Output of a DFT surrogate for real and hypothetical materials.

Task: estimate the ML-r2SCAN+rVV10 result for Sr(111) on PbO(001) (litharge structure) (remark: this method failed a lab check).
Answer: W_sep 0.40 J/m^2